Machine-learning estimates

We ran ML-r2SCAN+rVV10 on RhCaSi<sub>2</sub>P<sub>2</sub> [P4mm, no. 99] and found that its fraction of incident sunlight absorbed by an opaque specimen is 54.9 %.
When LaSc2CuTe3Se2 [R-3m] is calculated with ML-r2SCAN+rVV10, the cell volume per atom is 27.4 A^3/atom.
When ScK<sub>2</sub> [P6/mmm, no. 191] is calculated with ML-r²SCAN, the absorption cross section per unit volume of a small sphere in water from 400 to 700 nm is 56.0 μm²/μm³.
When a-La–Hf–O (23.5 at.% La, 13.8 at.% Hf and 62.8 at.% O) is calculated with ML-r2SCAN+rVV10 (remark: a learned potential made the glass), the bond length averaged over all bonds is 2.351 Å.
We ran ML-r²SCAN on Mg<sub>2</sub>CdSrS<sub>4</sub> [P-1, no. 2] and found that its predicted rate of change of the minimum vertical gap with the natural logarithm of volume is -2.37 eV.
When RbTm(SO<sub>4</sub>)<sub>2</sub> [P2<sub>1</sub>/m, no. 11] (temperature: 300 K) is calculated with ML-r²SCAN, the ω at 90% κ<sub>ph</sub> accumulation is 172 cm^-1.
When Zn<sub>4</sub>Se<sub>3</sub>S [P-43m, no. 215] is calculated with ML-r²SCAN, the highest electromechanical coupling constant K² (thickness mode) is 0.00 %.
We ran ML-r²SCAN on Sc<sub>6</sub>MnRu<sub>5</sub> [Cmmm, no. 65] and found that its predicted electronic band gap E<sub>g</sub> with SOC included is 0.00 eV.